At the ML-r²SCAN+rVV10 level, CdBr2(0001) [P63mc] [4H polytype]/Cu2ZnGeSe4(001) [I-42m] shows a d_min (film–substrate) of 2.99 Å.
According to ML-r²SCAN+rVV10, InSe(0001) [P-6m2]/Te(10-10) [P3121] has a d_min (film–substrate) of 3.52 Å.
According to ML-r²SCAN+rVV10, Rh2S3(100) [Pbcn]/C(100) [Fd-3m] has a d_min (film–substrate) of 1.83 Å.
According to ML-r²SCAN+rVV10, Bi(0001) [R-3m]/Li2O(111) [Fm-3m] has a d_min (film–substrate) of 3.11 Å.
According to ML-r²SCAN+rVV10, Ag3PS4(010) [Pmn21]/AlPO4(10-10) [P3121] has a d_min (film–substrate) of 2.25 Å.
At the ML-r²SCAN+rVV10 level, NiSi2(111) [Fm-3m]/La2O3(0001) [P-3m1] shows a d_min (film–substrate) of 1.73 Å.
At the ML-r²SCAN+rVV10 level, P63/mmc AuSn(10-11) on P-3m1 Ta2C(01-11), fit 2 shows a d_min (film–substrate) of 2.29 Å.
According to ML-r²SCAN+rVV10, KZnF3(100) [Pm-3m]/Mo2N(001) [I41/amd] has a d_min (film–substrate) of 2.06 Å.